# Neural-network predictions

Task: estimate the ML-r2SCAN+rVV10 result for BL Lu2Se3 (remark: this method failed a lab check).
Answer: work of separation 0.288 J/m²

Q: What does ML-r2SCAN+rVV10 give for bilayer AgTe (remark: this method failed a lab check)?
A: The work of separation is 0.366 J/m².

Task: estimate the ML-r2SCAN+rVV10 result for BL SnH (remark: this method failed a lab check).
Answer: work of separation 0.279 J/m²

Task: estimate the ML-r2SCAN+rVV10 result for bilayer Ga2Si4O11 (remark: this method failed a lab check).
Answer: work of separation 0.270 J/m²

Task: estimate the ML-r2SCAN+rVV10 result for BL Tl2Cl5 (remark: this method failed a lab check).
Answer: work of separation 0.264 J/m²

Q: What does ML-r2SCAN+rVV10 give for BL LuSBr (remark: this method failed a lab check)?
A: The work of separation is 0.220 J/m².

Task: estimate the ML-r2SCAN+rVV10 result for BL KB(OH)4 (remark: this method failed a lab check).
Answer: work of separation 0.511 J/m²

Q: What does ML-r2SCAN+rVV10 give for BL Bi2SeS2 (remark: this method failed a lab check)?
A: The work of separation is 0.273 J/m².

Q: What does ML-r2SCAN+rVV10 give for two-layer tantalum (remark: this method failed a lab check)?
A: The work of separation is 0.399 J/m².

Q: What does ML-r2SCAN+rVV10 give for BL VPS3 (remark: this method failed a lab check)?
A: The work of separation is 0.264 J/m².

Q: What does ML-r2SCAN+rVV10 give for bilayer Ta2MoTe6 (remark: this method failed a lab check)?
A: The work of separation is 0.363 J/m².

Task: estimate the ML-r2SCAN+rVV10 result for BL ZrLaTe6 (remark: this method failed a lab check).
Answer: work of separation 0.367 J/m²

Task: estimate the ML-r2SCAN+rVV10 result for bilayer MnTeS4 (remark: this method failed a lab check).
Answer: work of separation 0.316 J/m²

Task: estimate the ML-r2SCAN+rVV10 result for bilayer NiSb2Se4 (remark: this method failed a lab check).
Answer: work of separation 0.342 J/m²

Task: estimate the ML-r2SCAN+rVV10 result for BL Sr2CuO2Cl2 (remark: this method failed a lab check).
Answer: work of separation 0.332 J/m²

Task: estimate the ML-r2SCAN+rVV10 result for BL CoC2N2Se2 (remark: this method failed a lab check).
Answer: work of separation 0.225 J/m²

Task: estimate the ML-r2SCAN+rVV10 result for BL MnSnF4 (remark: this method failed a lab check).
Answer: work of separation 0.363 J/m²

Task: estimate the ML-r2SCAN+rVV10 result for BL Nb2Te6I (remark: this method failed a lab check).
Answer: work of separation 0.309 J/m²

Task: estimate the ML-r2SCAN+rVV10 result for bilayer MgSO3(H2O) (remark: this method failed a lab check).
Answer: work of separation 0.437 J/m²

Task: estimate the ML-r2SCAN+rVV10 result for BL ThTe2I2 (remark: this method failed a lab check).
Answer: work of separation 0.214 J/m²

Task: estimate the ML-r2SCAN+rVV10 result for bilayer AlGeTe3 (remark: this method failed a lab check).
Answer: work of separation 0.249 J/m²

Q: What does ML-r2SCAN+rVV10 give for BL LuTe3 (remark: this method failed a lab check)?
A: The work of separation is 0.391 J/m².

Q: What does ML-r2SCAN+rVV10 give for bilayer AgBiP2Te6 (remark: this method failed a lab check)?
A: The work of separation is 0.297 J/m².

Q: What does ML-r2SCAN+rVV10 give for BL CrAgP2S6 (remark: this method failed a lab check)?
A: The work of separation is 0.252 J/m².

Q: What does ML-r2SCAN+rVV10 give for BL PBr3 (remark: this method failed a lab check)?
A: The work of separation is 0.178 J/m².

Task: estimate the ML-r2SCAN+rVV10 result for BL MnAg2S4 (remark: this method failed a lab check).
Answer: work of separation 0.404 J/m²

Q: What does ML-r2SCAN+rVV10 give for BL V2NiSe4 (remark: this method failed a lab check)?
A: The work of separation is 0.375 J/m².

Task: estimate the ML-r2SCAN+rVV10 result for BL CuC3NH4I (remark: this method failed a lab check).
Answer: work of separation 0.224 J/m²

Q: What does ML-r2SCAN+rVV10 give for BL NbS4I (remark: this method failed a lab check)?
A: The work of separation is 0.250 J/m².

Task: estimate the ML-r2SCAN+rVV10 result for bilayer CdHgF4 (remark: this method failed a lab check).
Answer: work of separation 0.456 J/m²

Task: estimate the ML-r2SCAN+rVV10 result for BL CuPdTe4 (remark: this method failed a lab check).
Answer: work of separation 0.584 J/m²

Q: What does ML-r2SCAN+rVV10 give for BL GeNCl (remark: this method failed a lab check)?
A: The work of separation is 0.210 J/m².